Machine-learning estimates, not calculations

baddeleyite-type HfO$_2$, complex of an yttrium atom occupying a hafnium lattice site and vanadium in an interstitial position | ML-estimated hybrid DFT (HSE06) | binding energy (positive if they attract) (Fermi level at the host's own trapped hole's level) 0.41 eV